| formula | space group | case | theory | result |
|---|---|---|---|---|
| Ba2Al2SiSnH2 | P-42m | at 300 K | ML-r2SCAN meta-GGA | phonon thermal diffusivity 3.83 mm²/s |
| V14WFe | Cmmm | - | ML-r2SCAN meta-GGA | largest intraband plasma frequency 6.02 eV |
| Co12La6SiGe2F9 | Fmm2 | - | ML-r2SCAN meta-GGA | unscreened Drude plasma frequency ħω_p 1.38 eV |
| YP(100)/SrSi6N8(100) stack | - | - | ML-r2SCAN+rVV10 | interface dipole Δ -1.09 eV |
| NiSn3O6 | Cmmm | - | ML-HSE06 hybrid DFT | estimated direct gap Eg^dir 1.06 eV |
| AlLi3Si11As6 | Pm | - | ML-r2SCAN+rVV10 | cohesive energy of the solid 4.00 eV per atom |
| GeW2O6 | Pm | - | ML-r2SCAN meta-GGA | ε2 at 0.5 eV excluding the intraband (Drude) term 8.3 |
| La5Al2N | I4/mcm | - | ML-r2SCAN meta-GGA | solar absorptivity of the opaque material 39.9 % |